Throughout this document, values are a machine-learned model's estimates of what the named functional would produce, not calculations or measurements. Some random noise has been added.

Question: For one oxygen atom in an interstitial position located at the SiGe (100)/ScSi boundary (remark: an idealized interface), what is the dopant segregation energy (positive if the dopant prefers the semiconductor interior to every interface site) in ML-DFT-r2SCAN? Answer: -2.6 eV.
Entry for the vanadium interstitial at the boundary between Ge (110) and a film of Ca2In (remark: an idealized interface): ML-DFT-r2SCAN segregation energy = -1.5 eV.
ML-DFT-r2SCAN predicts the segregation energy (minimum dopant energy over interface sites minus its energy within the semiconductor) for indium occupying one Si site at the interface of Si (100) with an overlayer of Rh2Ge (Co2Si type) (remark: an idealized interface) to be -1.5 eV.
The ML-DFT-r2SCAN value of the best-site segregation energy for chromium at an interstitial site placed at the Mo3Si-on-SiGe (110) interface (remark: an idealized interface) is -2.47 eV.
For the Ti_i defect at the interface of Si (110) with an overlayer of Ta3Sn (remark: an idealized interface), the segregation energy expected from ML-DFT-r2SCAN is about -2.33 eV.
For the zirconium interstitial at the interface between Au2Ga (relaxed from COD 1510410) and Si (100) (remark: an idealized interface), we find the ML-DFT-r2SCAN interface segregation energy to be -2.7 eV.
Question: For selenium occupying one Si site located at the Si (111)/Bi boundary (remark: an idealized interface), what is the best-site segregation energy (interface minus semiconductor interior) in ML-DFT-r2SCAN? Answer: -1.9 eV.
Within ML-DFT-r2SCAN, the segregation energy (energy change on moving the dopant from inside the semiconductor to its most stable interface site) for a single iron interstitial at the interface of MoN on Si (110) (remark: an idealized interface) comes to about -0.76 eV.
In ML-DFT-r2SCAN, the interfacial segregation energy associated with an interstitial silver atom at the interface of a-Zn0.7Zr0.3O1.3 on Si (100) (remark: an idealized interface; a learned potential made the glass) is -1.5 eV.
The short answer is that the ML-DFT-r2SCAN energy of segregation (dopant at the optimal interface site minus dopant in the semiconductor) for an interstitial lithium atom at the buried interface of BaGe (relaxed from COD 2311050)-covered Si (100) (remark: an idealized interface) is 0.0 eV.
For germanium substituting for Si at the interface that Si (111) forms with ErAu (remark: an idealized interface), the solute segregation energy (energy with the dopant at its preferred interface site less that with it in the semiconductor) at the ML-DFT-r2SCAN level of theory is -0.2 eV.
With exchange and correlation described by ML-DFT-r2SCAN, the segregation energy (final minus initial energy as the dopant leaves the semiconductor interior for the best interface site) for an interface between a-ZrO1.71N0.19 and SiGe3 (001) containing a single niobium interstitial (remark: an idealized interface; a learned potential made the glass) is -3.07 eV.
Checked the ML-DFT-r2SCAN segregation energy (best interface site versus semiconductor bulk, negative values favour pile-up) for the Nb_i defect at the plane of contact between Hf5Ga3 and Si (100) (remark: an idealized interface) and got -2.5 eV.
With the ML-DFT-r2SCAN functional, the segregation energy per atom (most stable interface position minus a position inside the semiconductor) for gold at an interstitial site where VB meets Ge (100) (remark: an idealized interface) works out to -2.11 eV.
As for an interface between Cr and Si (111) containing the Mn_i defect (remark: an idealized interface), the interface segregation energy (lowest-energy interface site minus semiconductor bulk site) with ML-DFT-r2SCAN comes out at -3.57 eV.
The bulk-to-interface transfer energy (dopant energy at the best interface site minus that in the semiconductor) obtained with ML-DFT-r2SCAN for the P_Si substitutional defect at the boundary between SiGe (100) and a film of Os (remark: an idealized interface) is -0.60 eV.
